# Learned estimates of DFT results

When ordered ZnIn0.5Al1.5Se4 (space group P-4, #81) is calculated with ML-r²SCAN+rVV10, the bulk modulus is 44.0 GPa.